Calculated results with some random noise added

approximate HSE06 run on monoclinic HfO2, Lu on Hf's site next to W on Hf's site finished: transition level below conduction band (+1/0) = 2.36 eV